Q: What does ML-r²SCAN+rVV10 give for the Rb3SbO3(110) surface in No. 198?
A: The ionization potential (IP) is 3.66 eV.

Q: What does ML-r²SCAN give for the (0001) face of hafnium selenide (HfSe2) in No. 166?
A: The ionization potential (IP) is 5.95 eV.

Q: What does ML-r²SCAN+rVV10 give for the (10-1) face of sodium rubidium telluride (NaRb3Te2) in No. 12?
A: The ionization potential (IP) is 3.69 eV.

Task: estimate the ML-r²SCAN+rVV10 result for the Cs3SeF(100) surface in No. 221.
Answer: ionization potential (IP) 2.30 eV